Machine-learning estimates for known or invented materials (not calculations)

[ML-r2SCAN+rVV10 with HSE06 band edges] GeAsSe(001) on top of CdZnTe2(100) [zincblende (110)], coincidence cell 2: valence offset (film less substrate) = -0.77 eV
[ML-r2SCAN+rVV10 with HSE06 band edges] GaAs(100) on top of Y6WO12(11-20), coincidence cell 4: valence offset (film less substrate) = 3.01 eV